Estimates for ideal, clean interfaces

Q: What does ML-predicted r2SCAN+rVV10 give for a film of Nb3S4(10-10) on Na2PtO2(011) (remark: this method failed a lab check: work of separation)?
A: The work of separation W_sep is 1.17 J m-2.

Q: What does ML-predicted r2SCAN+rVV10 give for Fm-3m NbN(100) on Pm-3m Ca3BiN(100) (remark: this method failed a lab check: work of separation)?
A: The work of separation W_sep is 1.15 J m-2.

Q: What does ML-predicted r2SCAN+rVV10 give for a film of LuNiSb(110) on As2Se3(010)?
A: The work of separation W_sep is 1.29 J m-2.

Task: estimate the ML-predicted r2SCAN+rVV10 result for the Na(110)/scheelite-structured CaWO4(112) interface (remark: this method failed a lab check: a work of adhesion's change between two substrates).
Answer: work of separation W_sep 0.65 J m-2

Task: estimate the ML-predicted r2SCAN+rVV10 result for a film of RuAl2(111) on Ag2O(100).
Answer: work of separation W_sep 3.72 J m-2

Q: What does ML-predicted r2SCAN+rVV10 give for a film of TiB2(0001) on CaCN2(01-12) (remark: this method failed a lab check: work of separation)?
A: The work of separation W_sep is 1.78 J m-2.

Task: estimate the ML-predicted r2SCAN+rVV10 result for P21/c MoO2(10-1) on Pnma K2SO4(001) (remark: this method failed a lab check: work of separation).
Answer: work of separation W_sep 0.27 J m-2

Task: estimate the ML-predicted r2SCAN+rVV10 result for P6322 Ni3N(0001) on Pnma Sb2S3(100) (remark: this method failed a lab check: work of separation).
Answer: work of separation W_sep 2.15 J m-2

Task: estimate the ML-predicted r2SCAN+rVV10 result for a film of NbIr(110) on CsBr(110) (remark: this method failed a lab check: work of separation).
Answer: work of separation W_sep 0.6 J m-2

Q: What does ML-predicted r2SCAN+rVV10 give for a film of Hf5Ge3(0001) on CoAl(111)?
A: The work of separation W_sep is 4.57 J m-2.

Task: estimate the ML-predicted r2SCAN+rVV10 result for P-3m1 Ta2C(10-10) on P6/mmm LaCu2(0001).
Answer: work of separation W_sep 4 J m-2

Task: estimate the ML-predicted r2SCAN+rVV10 result for a film of SiC(111)B (F-43m) on Hf2N2S(0001).
Answer: work of separation W_sep 1.75 J m-2